Estimated by a model fitted to DFT

- monoclinic HfO2, nearest-neighbor Hf(i)–B(Hf) pair: ML-estimated HSE06 binding energy (positive if they attract) (Fermi level at the host's own trapped hole's level) 1.64 eV
- alpha-Al2O3 [R-3c], nearest-neighbor O(i)–Sb(Al) pair: ML-predicted HSE06 binding energy (positive if they attract) (Sb_Al(+2) + O_i(-2) → Sb_Al–O_i(0)) 2.63 eV